Estimated by a model fitted to DFT

[surrogate r2SCAN+rVV10] NbRh3(100)/Mo3Si(110) interface: work of separation per unit area = 5.1 J m⁻²
[surrogate r2SCAN+rVV10] Al(111)/KTbS2(10-14) interface (remark: this method failed a lab check: work of separation): work of separation per unit area = 0.7 J m⁻²
[surrogate r2SCAN+rVV10] HfSiS(001)/Ag2ZnSnS4(001) interface (remark: this method failed a lab check: work of separation): work of separation per unit area = 0.4 J m⁻²
[surrogate r2SCAN+rVV10] MoSi2(101)/CrSb(10-10) interface: work of separation per unit area = 2 J m⁻²